Estimated by a model fitted to DFT

crystal  symmetry  system  method  remark  result
bixbyite Y₂O₃  #206  diffusion of interstitial Hf, +2 charge state  ML-estimated r2SCAN  -  migration barrier 2.01 eV
β-Ga₂O₃  #12  P–Ti complex (P_{O}–Ti_{Ga})  ML-HSE06  -  E_bind (positive means attraction) for neutral defects 1.38 eV
alpha-quartz SiO₂  #154  vacancy–Cr complex (V_{O}–Crᵢ)  ML-HSE06  -  E_bind (positive means attraction) for V_{O}⁰ + Crᵢ⁻¹ ⇌ (V_{O}-Crᵢ)⁻¹ 1.37 eV
tetragonal ZrO₂  #137  diffusion of interstitial Te, +6 charge state  ML-estimated r2SCAN  -  migration barrier 3.1 eV
Cu2O  Pn-3m  Si on O's site next to interstitial Fe  ML-predicted HSE06  shallow levels aren't counted  ε(+1/0) − E_v 1.65 eV
HfZrO₄  #7  Li–Ti complex (Li_{Zr}–Ti_{Zr}), ordered arrangement of the alloy atoms  ML-predicted HSE06  -  E_bind (positive means attraction) for Fermi level at the host's own trapped hole's level 0.27 eV
4H-SiC  -  Ga–Cu complex (Ga_{Si}–Cuᵢ)  estimated HSE06  -  E_bind (positive means attraction) for Ga_{Si}⁻¹ + Cuᵢ⁺¹ ⇌ (Ga_{Si}-Cuᵢ)⁰ 0.8 eV
wurtzite ZnO  -  Sr–O complex (Sr_{Zn}–Oᵢ)  surrogate HSE06  shallow levels aren't counted  ε(+1/0) − E_v 0.64 eV